Machine-learning estimates, not calculations

beta-Ga2O3, Ta replacing a Ga atom paired with W in place of one Ga atom; ML-HSE06; binding energy with the Fermi level at the host's own trapped hole's level: -2.85 eV
Hf0.5Zr0.5O2 in hafnia's polar orthorhombic form, with Hf and Zr in alternate (001) planes, P occupying one Hf site directly beside Ba at a site normally held by Zr; ML-estimated HSE06; binding energy with the Fermi level at mid-gap: 1.36 eV